Task: estimate the ML model of a dielectric-dependent hybrid + spin-orbit coupling result for the interface of Pb0.5Ba0.5HfO3 with BaTiO3, coherently strained to (001)-oriented PbSnO3 (remark: this method failed a lab check).
Answer: electron barrier from the first layer into the second -1.26 eV

Q: What does ML-r2SCANh give for K3BP2 [P4/mbm, tetragonal]?
A: The energy of formation is -0.49 eV/atom.

Task: estimate the ML-r2SCAN+rVV10 result for SiAsSe3 [R-3, rhombohedral].
Answer: hole mass 0.80 m_e

Q: What does ML-HSE06 give for Li2CrO4 [P212121]?
A: The electronic permittivity is 2.93.